Compound; Symmetry; System; Functional; Remark; Result
Ti₂ZrRu₃S₁₂; P1̄, no. 2; -; ML-r2SCAN+U; -; bulk modulus B 53 GPa
a-Si₀.₉Ga₀.₁O₁.₄₂N₀.₃₅ gate dielectric on 4H-SiC; -; -; ML-r2SCAN with hybrid band edges; "a learned potential made the glass; this method failed a lab check"; ΔEc (barrier for electrons) 2.21 eV
amorphous Sb40In6Ta54; -; -; ML-r2SCAN+rVV10; a learned potential made the glass; E 85 GPa
In0.625Al0.375As/In0.9375Ga0.0625As0.375P0.625 on CdS(110); -; -; ML-HSE06+SOC; this method failed a lab check; valence-band offset (first layer minus the second layer) 0.06 eV
amorphous Ge8O43Te49; -; -; ML-r2SCAN with HSE06's shift; "a learned potential made the glass; this method failed a lab check"; predicted Eg (Tauc) 1.73 eV
La₁₈Mg₃Ti₂Si₉O; P6̄m2, no. 187; -; ML-DFT (r2SCAN); -; formation energy from the elements -0.65 eV per atom
Ga–As–Se glass (18 at.% Ga, 41 at.% As and 41 at.% Se); -; -; an ML model of a learned potential; -; mass density 4.56 g/cm^3
KLaW₂O₈; I4̄, no. 82; -; ML-DFT (r2SCAN); -; rigidity modulus 32.8 GPa
TlPb2Cl5; I4/mcm; (112) surface; ML-r2SCAN+rVV10; -; surface energy γ 0.31 J/m²
VGe₂ in contact with c-BN(001); -; -; ML-DFT (r2SCAN); -; interface energy E_int 4.08 J/m²
C₆H₇AuN₄; P1̄, no. 2; point defect V_N; ML-hybrid DFT (HSE06); further charges may be stable; (+1/0) donor level above the valence band 1.43 eV
MgIn₂SnAs₄; I4̄2m, no. 121; vanadium on the Sn site; ML-r2SCAN+rVV10 with HSE06 band edges; further charges may be stable; (0/−1) acceptor level above the valence band 0.51 eV
Si₂BC₂P; Cmc2₁, no. 36; (3 1 0) surface plane; ML-DFT (r2SCAN); -; ionisation energy 5.42 eV
Sr₂Ge₂Rh; C2/c, no. 15; -; ML-DFT (r2SCAN); -; formation energy from the elements -0.69 eV per atom
Rb₂Ac₄Al₂Rh₂S₁₃; P1̄, no. 2; -; ML-r2SCAN+rVV10; -; effective hole mass 3.4 m₀
Rb2Pa2At3Br9; P21/m; -; ML-hybrid DFT (HSE06); -; predicted bandgap 2.15 eV
Y2MgIr3; P4/mmm; (103) surface; ML-DFT (r2SCAN); -; surface energy γ 1.66 J/m²
BiZr₈Te₁₅; C2/m, no. 12; -; ML-DFT (r2SCAN); -; plasma frequency ωp 1.90 eV
Na₇B₂Pt₇Rh₇O₃₁; P2₁2₁2₁, no. 19; -; ML-DFT (r2SCAN); without LO-TO splitting; highest phonon wavenumber at q = 0 (without LO–TO splitting) 910 cm-1
Ti₃Si; I4̄, no. 82; neutral point defect V_Ti, Ti-rich; ML-DFT (r2SCAN); -; formation energy E_f 2.66 eV
Li₂Mg₄Ge₆P₃Ru₆; Cm, no. 8; -; ML-DFT (r2SCAN); -; predicted bandgap 0.00 eV
Y₂GaHf₃N₃; Cmcm, no. 63; (0 1 0) surface plane; ML-DFT (r2SCAN); -; Ead of O using r²SCAN -2.85 eV
LiBiCl4; P21/c; (010) surface; ML-r2SCAN+rVV10; -; ionisation energy 7.81 eV
Nb₃N₅; Cmcm, no. 63; (0 0 1) surface plane, from the bulk band edges; ML-hybrid DFT (HSE06); -; ionisation energy 5.81 eV